Estimated by a model fitted to DFT

4H-carborundum, Cd dopant on a C site complexed with interstitial Mn / ML-estimated hybrid DFT (HSE06) / pair binding energy ((Cd_C–Mn_i)⁻ formed from Cd_C²⁻ + Mn_i⁺, positive = bound) 1.94 eV
wurtzite aluminium nitride (P63mc, #186), Hf dopant on an Al site complexed with interstitial Cr / surrogate hybrid DFT (HSE06) / pair binding energy ((Hf_Al–Cr_i)⁺ formed from Hf_Al⁺ + Cr_i⁰, positive = bound) 0.78 eV
alpha-aluminum(III) oxide, C dopant on an Al site complexed with interstitial Ni / ML-hybrid DFT (HSE06) (remark: shallow levels aren't counted) / E(2-/3-) - E_VBM 6.15 eV
HfO2 (Pca21), N migration by the vacancy mechanism, polar orthorhombic, on O's site, paired with a vacancy of O, charge +3 / estimated hybrid DFT (HSE06) / migration barrier 1.26 eV
cubic elemental silicon (Fd-3m, #227), N interstitial migration, diamond-cubic, q=0 / ML-estimated DFT (r2SCAN) / migration barrier 1.06 eV
monoclinic ZrO2 (P21/c), Y on Zr's site next to interstitial K / ML-hybrid DFT (HSE06) (remark: shallow levels aren't counted) / E_CBM - E(+/0) 4.86 eV
wurtzite gallium mononitride, Mo dopant on a Ga site complexed with an O dopant on a N site / surrogate hybrid DFT (HSE06) / pair binding energy ((Mo_Ga–O_N)⁴⁺ formed from Mo_Ga³⁺ + O_N⁺, positive = bound) -2.07 eV